At the ML-r2SCAN meta-GGA level, Ba₂₂Zr₇ZnO₃₇ (P4/ncc, No. 130) shows a hole effective mass of 3.20 m_0.
At the ML-r²SCAN+rVV10 level, SrCa₇MgSb₄As₂ (Cmc2₁, No. 36) shows a hole effective mass of 0.54 m_0.
At the ML-r2SCAN meta-GGA level, Sr₂Nb₂O₇ (Cmcm, No. 63) shows a hole effective mass of 3.03 m_0.
At the ML-r²SCAN+rVV10 level, Th₃I₄Br₄Cl₄ (P2₁2₁2, No. 18) shows a hole effective mass of 2.66 m_0.
At the ML-r2SCAN meta-GGA level, Nb2O3(TeO3)2 (Pbcn) shows a hole effective mass of 3.3 m_0.
At the ML-r²SCAN+rVV10 level, CdAl₂SnN₄ (Pc, No. 7) shows a hole effective mass of 1.59 m_0.
At the ML-r²SCAN+rVV10 level, C12H8F3N3O (P-1) shows a hole effective mass of 8.4 m_0.
According to ML-r²SCAN+rVV10, KBeP (Pnma, No. 62) has a hole effective mass of 0.77 m_0.
At the ML-r2SCAN meta-GGA level, Ag₂InBO₄ (Pm, No. 6) shows a hole effective mass of 1.86 m_0.
According to ML-r²SCAN+rVV10, TlGa₆Cu₂Te₉Br₃ (Cm, No. 8) has a hole effective mass of 0.99 m_0.
At the ML-r²SCAN+U level, LiVCoO₄ (Imma, No. 74) shows a hole effective mass of 3.04 m_0.
At the ML-r2SCAN meta-GGA level, AgBiW₂O₈ (Pbca, No. 61) shows a hole effective mass of 5.5 m_0.